# Predictions of a model fitted to DFT

InAs0.375P0.625/In0.1875Al0.0625Ga0.75Sb, strained to GaAs (001) / ML-HSE06 + spin-orbit coupling (remark: this method failed a lab check) / VBM of InAs0.375P0.625 relative to In0.1875Al0.0625Ga0.75Sb: -1.18 eV
Al0.25Ga0.75N/Mg0.0625Cd0.1875Zn0.75O, strained to ZnO (0001) / ML-HSE06 + spin-orbit coupling (remark: this method failed a lab check) / VBM of Al0.25Ga0.75N relative to Mg0.0625Cd0.1875Zn0.75O: -0.18 eV
GaSb/InP0.3125Sb0.6875 on InAs(001) / ML-HSE06 + spin-orbit coupling (remark: this method failed a lab check) / VBM of GaSb relative to InP0.3125Sb0.6875: 0.00 eV
MgSe/In0.5625Ga0.4375As0.3125P0.6875, strained to Ge (110) / ML-HSE06 + spin-orbit coupling (remark: this method failed a lab check) / VBM of MgSe relative to In0.5625Ga0.4375As0.3125P0.6875: -1.58 eV
In0.375Ga0.625P0.5Sb0.5/InAs, strained to AlAs0.4375Sb0.5625 (110) / ML-HSE06 + spin-orbit coupling (remark: this method failed a lab check) / VBM of In0.375Ga0.625P0.5Sb0.5 relative to InAs: 0.12 eV
In0.125Ga0.875P/In0.125Al0.875As, strained to InP (001) / ML-HSE06 + spin-orbit coupling (remark: this method failed a lab check) / VBM of In0.125Ga0.875P relative to In0.125Al0.875As: 0.27 eV
In0.75Al0.1875Ga0.0625As/In0.9375Ga0.0625P, strained to InP (001) / ML-HSE06 + spin-orbit coupling (remark: this method failed a lab check) / VBM of In0.75Al0.1875Ga0.0625As relative to In0.9375Ga0.0625P: 0.40 eV
AlAs0.75P0.25/In0.125Ga0.875P, strained to GaAs (001) / ML-HSE06 + spin-orbit coupling (remark: this method failed a lab check) / VBM of AlAs0.75P0.25 relative to In0.125Ga0.875P: -0.33 eV
Hg0.0625Mg0.9375Se/In0.875Ga0.125P, strained to GaSb (001) / ML-HSE06 + spin-orbit coupling (remark: this method failed a lab check) / VBM of Hg0.0625Mg0.9375Se relative to In0.875Ga0.125P: -1.18 eV
MgS0.75Te0.25/GaAs, strained to InP (001) / ML-HSE06 + spin-orbit coupling (remark: this method failed a lab check) / VBM of MgS0.75Te0.25 relative to GaAs: -1.39 eV
GaAs0.5Sb0.5/CdS0.8125Se0.1875, strained to GaAs (001) / ML-HSE06 + spin-orbit coupling (remark: this method failed a lab check) / VBM of GaAs0.5Sb0.5 relative to CdS0.8125Se0.1875: 1.73 eV
In0.4375Ga0.5625As0.5625P0.4375/Al0.4375Ga0.5625As0.5625P0.4375, strained to GaAs (110) / ML-HSE06 + spin-orbit coupling (remark: this method failed a lab check) / VBM of In0.4375Ga0.5625As0.5625P0.4375 relative to Al0.4375Ga0.5625As0.5625P0.4375: 0.33 eV
Ge/Si0.875Ge0.0625Sn0.0625 on Ge(001) / ML-HSE06 + spin-orbit coupling (remark: this method failed a lab check) / VBM of Ge relative to Si0.875Ge0.0625Sn0.0625: 0.42 eV
GaP/In0.3125Ga0.6875As0.9375P0.0625 on GaP(001) / ML-HSE06 + spin-orbit coupling (remark: this method failed a lab check) / VBM of GaP relative to In0.3125Ga0.6875As0.9375P0.0625: -0.81 eV
AlAs0.625Sb0.375/Zn0.5Cd0.1875Mg0.3125Te on In0.8125Al0.1875As(001) / ML-HSE06 + spin-orbit coupling (remark: this method failed a lab check) / VBM of AlAs0.625Sb0.375 relative to Zn0.5Cd0.1875Mg0.3125Te: 0.20 eV
Zn0.0625Cd0.9375Se/In0.3125Al0.3125Ga0.375As on GaSb(001) / ML-HSE06 + spin-orbit coupling (remark: this method failed a lab check) / VBM of Zn0.0625Cd0.9375Se relative to In0.3125Al0.3125Ga0.375As: -0.86 eV
Al0.375Ga0.625As/In0.125Al0.875P0.9375Sb0.0625, strained to Si (001) / ML-HSE06 + spin-orbit coupling (remark: this method failed a lab check) / VBM of Al0.375Ga0.625As relative to In0.125Al0.875P0.9375Sb0.0625: 0.58 eV
Al0.875Ga0.125As0.0625Sb0.9375/Cd0.4375Mg0.5625S0.25Se0.75, strained to CdSe (001) / ML-HSE06 + spin-orbit coupling (remark: this method failed a lab check) / VBM of Al0.875Ga0.125As0.0625Sb0.9375 relative to Cd0.4375Mg0.5625S0.25Se0.75: 1.72 eV
Hg0.25Mg0.75Se/Zn0.1875Cd0.8125Se0.375Te0.625, strained to Hg0.625Cd0.375S (001) / ML-HSE06 + spin-orbit coupling (remark: this method failed a lab check) / VBM of Hg0.25Mg0.75Se relative to Zn0.1875Cd0.8125Se0.375Te0.625: -1.16 eV
In0.1875Ga0.8125As/In0.625Ga0.375As, strained to InP (001) / ML-HSE06 + spin-orbit coupling (remark: this method failed a lab check) / VBM of In0.1875Ga0.8125As relative to In0.625Ga0.375As: 0.08 eV
AlAs0.1875P0.8125/In0.4375Al0.25Ga0.3125As0.4375P0.5625 on GaAs(001) / ML-HSE06 + spin-orbit coupling (remark: this method failed a lab check) / VBM of AlAs0.1875P0.8125 relative to In0.4375Al0.25Ga0.3125As0.4375P0.5625: -0.49 eV
In0.4375Ga0.5625As0.9375P0.0625/InAs0.625P0.375, strained to InP (001) / ML-HSE06 + spin-orbit coupling (remark: this method failed a lab check) / VBM of In0.4375Ga0.5625As0.9375P0.0625 relative to InAs0.625P0.375: 0.06 eV
MgS0.8125Se0.1875/In0.6875Al0.125Ga0.1875P on InP(001) / ML-HSE06 + spin-orbit coupling (remark: this method failed a lab check) / VBM of MgS0.8125Se0.1875 relative to In0.6875Al0.125Ga0.1875P: -1.63 eV
GaP0.1875Sb0.8125/Al0.125Ga0.875As0.1875P0.8125, strained to InP (001) / ML-HSE06 + spin-orbit coupling (remark: this method failed a lab check) / VBM of GaP0.1875Sb0.8125 relative to Al0.125Ga0.875As0.1875P0.8125: 0.67 eV